Formula, Symmetry, Case, Method, Remark, Result
CsAl3GaCl15, Fdd2, -, ML-r2SCAN+rVV10, -, width of the largest phonon bandgap 79 cm⁻¹
GeSe2, I-42d, "Hf_Ge, under the most favorable growth conditions for the defect", ML-r2SCAN+rVV10 with HSE06 band edges, further charges may be stable, defect formation energy of the 0 charge state for E_F at the valence band edge 0.94 eV